# ML estimates for possibly hypothetical materials

At the ML-r²SCAN+rVV10 shifted to the HSE06 gap level, orthorhombic SrCa₂Sb₂ [Pnma, no. 62] shows a direct absorption coefficient at 589 nm of 3.4 per μm.
According to ML-r²SCAN+rVV10 shifted to the HSE06 gap, K3Ca2PaS6 [C2/m] has a direct absorption coefficient at 589 nm of 0.0 per μm.
At the ML-r²SCAN shifted to the HSE06 gap level, orthorhombic NaBa₃Y₃Ge₆O₂₀ [Ama2, no. 40] shows a direct absorption coefficient at 589 nm of 0.0 per μm.
At the ML-r²SCAN+U shifted to the HSE06 gap level, orthorhombic KNaSnO₂ [Cccm, no. 66] shows a direct absorption coefficient at 589 nm of 0.0 per μm.
According to ML-r²SCAN shifted to the HSE06 gap, monoclinic Bi₄GeS₇ [C2/m, no. 12] has a direct absorption coefficient at 589 nm of 15.2 per μm.
According to ML-r²SCAN+U shifted to the HSE06 gap, triclinic BaTmCo₄O₇ [P1, no. 1] has a direct absorption coefficient at 589 nm of 2.6 per μm.
At the ML-r²SCAN shifted to the HSE06 gap level, rhombohedral HfHPS₄ [R3̄, no. 148] shows a direct absorption coefficient at 589 nm of 0.0 per μm.
At the ML-r²SCAN+rVV10 shifted to the HSE06 gap level, monoclinic YSbS₃ [P2₁/m, no. 11] shows a direct absorption coefficient at 589 nm of 1.9 per μm.
According to ML-r²SCAN+rVV10 shifted to the HSE06 gap, monoclinic PrSBr [P2₁/c, no. 14] has a direct absorption coefficient at 589 nm of 0.0 per μm.
According to ML-r²SCAN+rVV10 shifted to the HSE06 gap, monoclinic Cs₃Gd₃Mn₄Sb₂Se₁₄ [Pm, no. 6] has a direct absorption coefficient at 589 nm of 2.2 per μm.
At the ML-r²SCAN shifted to the HSE06 gap level, Ag2Pb2(SiO3)3 [Amm2] shows a direct absorption coefficient at 589 nm of 0.0 per μm.
At the ML-r²SCAN+U shifted to the HSE06 gap level, tetragonal Mg₁₁Mn₇V₆O₂₄ [P4̄m2, no. 115] shows a direct absorption coefficient at 589 nm of 0.1 per μm.
According to ML-r²SCAN shifted to the HSE06 gap, rhombohedral Li₅NCl₂ [R3̄m, no. 166] has a direct absorption coefficient at 589 nm of 0.0 per μm.
According to ML-r²SCAN shifted to the HSE06 gap, monoclinic RbNp(SeO₄)₂ [P2₁/c, no. 14] has a direct absorption coefficient at 589 nm of 0.0 per μm.
At the ML-r²SCAN shifted to the HSE06 gap level, BaCa(HPO4)2 [P-1] shows a direct absorption coefficient at 589 nm of 0.0 per μm.
According to ML-r²SCAN shifted to the HSE06 gap, orthorhombic PbCu₂(SO₃)₂Br₂ [Cmcm, no. 63] has a direct absorption coefficient at 589 nm of 0.0 per μm.
At the ML-r²SCAN shifted to the HSE06 gap level, KCuAlF6 [P21/c] shows a direct absorption coefficient at 589 nm of 0.0 per μm.
At the ML-r²SCAN+rVV10 shifted to the HSE06 gap level, orthorhombic KLiAgSbS₄ [Fddd, no. 70] shows a direct absorption coefficient at 589 nm of 0.0 per μm.
At the ML-r²SCAN shifted to the HSE06 gap level, Na3POS3 [Fdd2] shows a direct absorption coefficient at 589 nm of 0.0 per μm.
According to ML-r²SCAN+rVV10 shifted to the HSE06 gap, monoclinic Ba₄ZnO₅ [P2₁, no. 4] has a direct absorption coefficient at 589 nm of 0.0 per μm.
According to ML-r²SCAN+U shifted to the HSE06 gap, monoclinic MgCr₂MoO₆ [C2/c, no. 15] has a direct absorption coefficient at 589 nm of 0.1 per μm.
According to ML-r²SCAN shifted to the HSE06 gap, hexagonal La₂Nd₇Gd₇O₂₄ [P6₃/mcm, no. 193] has a direct absorption coefficient at 589 nm of 0.0 per μm.
According to ML-r²SCAN+rVV10 shifted to the HSE06 gap, triclinic Ge₈H₁₂FNO₃ [P1, no. 1] has a direct absorption coefficient at 589 nm of 0.0 per μm.
According to ML-r²SCAN+rVV10 shifted to the HSE06 gap, O18H6Ga2As14 [P21/c] has a direct absorption coefficient at 589 nm of 0.0 per μm.